Estimates for ideal, clean interfaces

ML-predicted r²SCAN+rVV10 run on cubic V₃Si(110)/rutile IrO₂(100) finished: work of separation W_sep = 7.23 J/m2
ML-predicted r²SCAN+rVV10 run on Pmn21 TaIrTe4(001) on P63/mmc Mg(10-10) finished: work of separation W_sep = 0.62 J/m2
ML-predicted r²SCAN+rVV10 run on cubic SrTiO₃(100)/kesterite Cu₂ZnGeTe₄(001) finished: work of separation W_sep = 0.95 J/m2
ML-predicted r²SCAN+rVV10 run on tetragonal AlInP₂(100) [zincblende (110)]/rhombohedral InSe(0001) finished: work of separation W_sep = 0.21 J/m2
ML-predicted r²SCAN+rVV10 run on hexagonal Dy(10-10)/orthorhombic Ir₂Si(001) finished: work of separation W_sep = 4.49 J/m2
ML-predicted r²SCAN+rVV10 run on TaN(11-20) (P-62m)/PbFCl-type CaHBr(001) (remark: this method failed a lab check: work of separation) finished: work of separation W_sep = 0.26 J/m2
ML-predicted r²SCAN+rVV10 run on Pm-3m Ba3SnO(110) on Pm-3m CoAl(100) finished: work of separation W_sep = 2.03 J/m2
ML-predicted r²SCAN+rVV10 run on bcc Na(111)/cubic TiN(100) finished: work of separation W_sep = 0.51 J/m2
ML-predicted r²SCAN+rVV10 run on cubic FeRh(111)/cubic TiN(100) finished: work of separation W_sep = 2.27 J/m2
ML-predicted r²SCAN+rVV10 run on rhombohedral Sb(0001)/monoclinic NbTe₂(20-1) finished: work of separation W_sep = 0.33 J/m2
ML-predicted r²SCAN+rVV10 run on tetragonal Ti₅Si₄(001)/cubic LaP(100) (remark: this method failed a lab check: work of separation) finished: work of separation W_sep = 1.75 J/m2
ML-predicted r²SCAN+rVV10 run on cubic TaIr₃(100)/D0a TaNi₃(010) finished: work of separation W_sep = 5.37 J/m2